Output of a DFT surrogate for known or invented materials (not simulated directly).

Au4Ba7Ga4O24Sr in #12 by ML-r2SCAN => static dielectric constant 22
glassy lutetium-hydrogen (97 at.% Lu and 3 at.% H, 2.414 g/cm3) by ML-r2SCAN+rVV10 (remark: a learned potential made the glass) => Young's modulus 57 GPa
LiAsO3 (lithium metaarsenate) in #15, (010) slab by ML-r2SCAN+rVV10 => ionization potential 7.9 eV
Ga0.75In0.25As/GaSb0.25As0.75 heterojunction grown on InAs(001) by ML-HSE06+SOC (remark: this method failed a lab check) => electron barrier from the first layer into the second 0.2 eV